Machine-learning estimates, not calculations

NbC(100) (Fm3̄m)/RbI(100) (Fm3̄m) stack | ML-predicted r²SCAN+rVV10 (remark: this method failed a lab check: work of separation) | ideal work of separation 0.3 J/m^2
HoTe(100) (Fm3̄m)/SnO₂(110) (P4₂/mnm) stack | ML-predicted r²SCAN+rVV10 (remark: this method failed a lab check: work of separation) | ideal work of separation 1.9 J/m^2
Tc(101̄0) (P6₃/mmc)/Hf₃AlN(021) (Cmcm) stack | ML-predicted r²SCAN+rVV10 | ideal work of separation 4.7 J/m^2
HfO₂(111) (Fm3̄m)/Dy₂O₃(110) (Ia3̄) stack | ML-predicted r²SCAN+rVV10 | ideal work of separation 1.6 J/m^2